Estimated by a model fitted to DFT

ML-HSE06 predicts that a complex of a single La atom replacing Hf and one Cr atom in an interstitial position at nearest-neighbour separation in HfO2 (space group Pca21) has a binding energy associated with La_Hf(-1) + Cr_i(-1) → La_Hf–Cr_i(-2) of 0.3 eV.